Estimated by a model fitted to DFT

With estimated HSE06, we obtain for a complex of the Cd_Ge substitutional defect and a vacant O site at nearest-neighbour separation in rutile GeO2 (space group P42/mnm) (remark: shallow levels aren't counted) a ε(0/-2) − E_V of 3.28 eV.

Calculations on substitutional In on the Hf site as a nearest neighbour of one Nb atom in place of a host Hf atom in monoclinic HfO2 with ML-predicted HSE06 (remark: shallow levels aren't counted) yield a transition level above valence band (+1/0) of 0.35 eV.

Calculations on a vacancy of Al next to interstitial N in wurtzite AlN (space group P63mc) with ML-predicted HSE06 (remark: shallow levels aren't counted) yield a E(0/-1) − E_VBM of 2.89 eV.

Calculations on a complex of the Li interstitial and the vanadium interstitial in corundum (aluminum oxide) with ML-HSE06 (remark: shallow levels aren't counted) yield a (−/2−) thermodynamic transition level above the valence band edge of 7.94 eV.

With ML-HSE06, we obtain for a complex of a Sc_Hf substitution and an extra, interstitial N atom in Hf0.5Zr0.5O2 in hafnia's polar orthorhombic form, with Hf and Zr in alternate (001) planes (remark: shallow levels aren't counted) a (+3/+2) level measured from the valence band maximum of 0.86 eV.

With estimated HSE06, we obtain for Nb on Mo's site next to Sb on Mo's site in bulk 2H-MoS2 (remark: shallow levels aren't counted) a ε(-1/-2) referenced to the valence band edge of 0.28 eV.

Calculations on a nearest-neighbor pair of Sb in place of one Si atom and substitutional C on the Si sublattice in 4H-SiC with estimated HSE06 (remark: shallow levels aren't counted) yield a thermodynamic charge transition level (+1/-1) from the valence band of 3.12 eV.

With estimated HSE06, we obtain for the Hf_Y-Ni_Y complex in cubic Y2O3 (remark: shallow levels aren't counted) a thermodynamic charge transition level (0/-1) from the valence band of 4.27 eV.

With ML-predicted HSE06, we obtain for the nearest-neighbour configuration of the Ag-on-Si substitution and Ge on the Si sublattice in diamond cubic Si (remark: shallow levels aren't counted) a ε(+1/0) above the valence band maximum of 0.19 eV.

Calculations on a complex of a Fe_Ga substitution and interstitial F in β-Ga2O3 with ML-estimated HSE06 (remark: shallow levels aren't counted) yield a transition level for 0/-1 relative to the VBM of 1.53 eV.

With ML-predicted HSE06, we obtain for the Ti_Zr substitutional defect immediately neighbouring the In_Zr substitutional defect in monoclinic ZrO2 (remark: shallow levels aren't counted) a ε(-1/-2) − E_V of 3.98 eV.

With estimated HSE06, we obtain for Mg on Ce's site next to a vacancy of Ce in fluorite CeO2 (remark: shallow levels aren't counted) a (-1/-2) level measured from the valence band maximum of 1.36 eV.